Estimates, from a fitted model

# ML-estimated bandgap [eV]; ML-estimated formation enthalpy [eV/atom]
InSBr: 3.02 -0.9
potassium tantalum tungsten oxide K₃TaW₃O₁₃: 3.50 -2.5
ytterbium neodymium aluminum oxide YbNd₄Al₃O₁₂: 3.62 -3.7
P-3m1 Ba1.724H2.447Br0.06Cl0.94: 3.15 -1.3
copper yttrium silver sulfide CuYAg₄S₈: 1.39 -0.52
Cmc2₁ BaCaBe₀.₇₃Cd₀.₂₇Sb₂: 0.75 -0.9
rubidium sodium chromium oxide Rb₀.₀₁Na₀.₉₉CrO₂: 3.23 -2.3
Na2K2Te2Bi2Se3: 1.01 -0.8
ZnCu₂SiS₃.₃Se₀.₇: 2.85 -0.68
ZnGa₁.₅In₀.₅SSe₃: 2.54 -0.8
Tl2O3F: 2.05 -1.0
MoH₆C₂S₂Br₀.₂₅N₀.₇₅O: 2.19 -0.38
Li₃Sc₂P₃O₁₂: 6.31 -3.0
Gd₄Ge(SO)₄: 2.70 -2.8
gold gallium sulfide AuGa₅S₈: 2.62 -0.8
LiInSe1.88Te0.12: 2.45 -1.0
scandium palladium nickel antimonide ScPd₀.₀₄Ni₀.₉₆Sb: 0.26 -1.0
calcium gadolinium titanium oxide CaGd₂Ti₃O₁₀: 3.48 -3.5
Ga₀.₈₂In₀.₁₈As₀.₁₁₃Sb₀.₈₈₇: 0.55 -0.21
Sr₂SnO₃F₂: 4.29 -3.1
Li₆MgTe₀.₀₈Br₇.₉₂: 6.51 -1.8
NaCuHgSnTe₄: 0.47 -0.35
Y3In2Ga3O12: 4.22 -2.8
Se₀.₉₄O₀.₀₆: 1.89 -0.01